Learned estimates of DFT results.

Task: estimate the ML-DFT-r2SCAN result for NbPd2Te3 in P21/m, No. 11.
Answer: room-temperature resistivity 133 μΩ cm

Task: estimate the ML-DFT-PBEsol result for Ni8Ge in I4/mmm.
Answer: room-temperature resistivity 4.9 μΩ cm

Task: estimate the ML-DFT-r2SCAN result for AgAl6Gd3Mg2 in P4mm, No. 99.
Answer: room-temperature resistivity 35.5 μΩ cm

Task: estimate the ML-DFT-r2SCAN result for C4MgZr3 in Pm-3m, No. 221.
Answer: room-temperature resistivity 16.3 μΩ cm

Q: What does ML-DFT-r2SCAN give for Al15Au2Cu11 in I4/mcm, No. 140?
A: The room-temperature resistivity is 13.0 μΩ cm.

Task: estimate the ML-DFT-r2SCAN result for Ga2Ge7Sc2 in Pnma, No. 62.
Answer: room-temperature resistivity 54 μΩ cm

Task: estimate the ML-DFT-r2SCAN result for Pd3P in Cmcm.
Answer: room-temperature resistivity 16.7 μΩ cm

Q: What does ML-PBEsol with spin–orbit coupling give for FeIr3 in Pm-3m, No. 221?
A: The room-temperature resistivity is 24.3 μΩ cm.